A fitted model's guesses for possibly hypothetical materials (not simulated directly).

When Li2SrTa2O7 (Pm, no. 6) is calculated with ML-r²SCAN, the static permittivity is 47.9.
When CdSiN2 (Pna2_1, no. 33) is calculated with ML-r2SCANh, the static permittivity is 10.2.